Estimates for ideal, clean interfaces

PtSe2(0001) [P-3m1] on MgAl2Se4(0001) [R-3m] by ML-estimated r²SCAN+rVV10 (remark: this method failed a lab check: work of separation) -> work of separation W_sep 0.31 J m⁻²
Fm-3m LaSe(100) on Fdd2 Y3Ge5(001) by ML-estimated r²SCAN+rVV10 -> work of separation W_sep 1.29 J m⁻²
MgRh2O4(111) [Fd-3m] on Na2PtO2(011) [Immm] by ML-estimated r²SCAN+rVV10 -> work of separation W_sep 2.04 J m⁻²
Nb3Pt(111) [Pm-3n] on TiAl3(001) [I4/mmm] by ML-estimated r²SCAN+rVV10 -> work of separation W_sep 3.74 J m⁻²
BiOCl(001) [P4/nmm] on RbAu(110) [Pm-3m] by ML-estimated r²SCAN+rVV10 -> work of separation W_sep 0.33 J m⁻²
TiAlN2(001) [P4/mmm] [rock salt (100)] on GeSe(100) [Pnma] by ML-estimated r²SCAN+rVV10 (remark: this method failed a lab check: work of separation) -> work of separation W_sep 1.33 J m⁻²
Al(100) [Fm-3m] on MnSb(10-11) [P63/mmc] by ML-estimated r²SCAN+rVV10 -> work of separation W_sep 1.95 J m⁻²
Pm-3m LaPd3(110) on Pm-3m LaSn3(110) by ML-estimated r²SCAN+rVV10 -> work of separation W_sep 2.62 J m⁻²
HfB2(10-11) [P6/mmm] on CsPbBr3(010) [Pnma] by ML-estimated r²SCAN+rVV10 (remark: this method failed a lab check: work of separation) -> work of separation W_sep 0.99 J m⁻²
PtCoO2(0001) [R-3m] on GeAsSe(001) [Pnna] by ML-estimated r²SCAN+rVV10 (remark: this method failed a lab check: work of separation) -> work of separation W_sep 2.69 J m⁻²
P6/mmm FeSn(20-21) on R-3c Ga2O3(01-12) by ML-estimated r²SCAN+rVV10 (remark: this method failed a lab check: work of separation) -> work of separation W_sep 1.26 J m⁻²
NdS(100) [Fm-3m] on Sb2Se3(101) [Pnma] by ML-estimated r²SCAN+rVV10 (remark: this method failed a lab check: work of separation) -> work of separation W_sep 0.86 J m⁻²
Y(0001)/NiSi2(110) by ML-estimated r²SCAN+rVV10 (remark: this method has passed no lab check, and failed one on pairs that react) -> work of separation W_sep 3.23 J m⁻²
Nb(110)/V-terminated SrVO3(001) by ML-estimated r²SCAN+rVV10 (remark: this method has passed no lab check, and failed one on pairs that react) -> work of separation W_sep 3.48 J m⁻²
P-6m2 TaN(10-11) on C2/m Ga4GeO8(001) by ML-estimated r²SCAN+rVV10 (remark: this method failed a lab check: work of separation) -> work of separation W_sep 3.42 J m⁻²
Fd-3m Bi2Ru2O7(111) on R-3 BaSnF6(11-20) by ML-estimated r²SCAN+rVV10 (remark: this method failed a lab check: work of separation) -> work of separation W_sep 0.69 J m⁻²
LaZn5(0001) [P6/mmm] on In(001) [I4/mmm] by ML-estimated r²SCAN+rVV10 -> work of separation W_sep 1.83 J m⁻²
NbN(100) [Fm-3m] on ScSe(100) [Fm-3m] by ML-estimated r²SCAN+rVV10 -> work of separation W_sep 1.08 J m⁻²
NbAs(103) [I41md] on Ir(111) [Fm-3m] by ML-estimated r²SCAN+rVV10 -> work of separation W_sep 3.54 J m⁻²
NbGe2(0001) [P6222] on PbS(111) [Fm-3m] by ML-estimated r²SCAN+rVV10 (remark: this method failed a lab check: work of separation) -> work of separation W_sep 1.04 J m⁻²
Fe3Si(110) [Fm-3m] on Ca3SnO(110) [Pm-3m] by ML-estimated r²SCAN+rVV10 (remark: this method failed a lab check: work of separation) -> work of separation W_sep 1.31 J m⁻²
Fm-3m TaN(100) on Cmcm CaTi2O4(021) by ML-estimated r²SCAN+rVV10 -> work of separation W_sep 3.02 J m⁻²
HgCdTe2(100) [P-4m2] [zincblende (110)] on AlTaO4(010) [Pbcn] by ML-estimated r²SCAN+rVV10 -> work of separation W_sep 0.48 J m⁻²
TiW(100) [Fd-3m] [bcc (100)] on Si(100) [Fd-3m] by ML-estimated r²SCAN+rVV10 (remark: this method failed a lab check: work of separation) -> work of separation W_sep 3.8 J m⁻²
Pm-3n Nb3Te(100) on P4/mmm CoPt(001) by ML-estimated r²SCAN+rVV10 -> work of separation W_sep 4.27 J m⁻²
PdGa(100) [P213] on NiB(111) [Cmcm] by ML-estimated r²SCAN+rVV10 -> work of separation W_sep 2.2 J m⁻²
Zr5Al3C(0001) [P63/mcm] on ThNi2(0001) [P6/mmm] by ML-estimated r²SCAN+rVV10 -> work of separation W_sep 4.26 J m⁻²
Ba3As2O8(01-12) [R-3m] on SiGe(110) [F-43m] by ML-estimated r²SCAN+rVV10 -> work of separation W_sep 1.03 J m⁻²
Ti5Se4(100) [I4/m] on FePt(101) [P4/mmm] by ML-estimated r²SCAN+rVV10 -> work of separation W_sep 2.16 J m⁻²
HoRh(110) [Pm-3m] on SrAg5(11-21) [P6/mmm] by ML-estimated r²SCAN+rVV10 -> work of separation W_sep 2.03 J m⁻²
Ti2C(111) [Fd-3m] on Pb3O4(110) [Pbam] by ML-estimated r²SCAN+rVV10 (remark: this method failed a lab check: work of separation) -> work of separation W_sep 5.38 J m⁻²
LaMg3(111) [Fm-3m] on SiC2N4(111) [Pn-3m] by ML-estimated r²SCAN+rVV10 (remark: this method failed a lab check: work of separation) -> work of separation W_sep 1.61 J m⁻²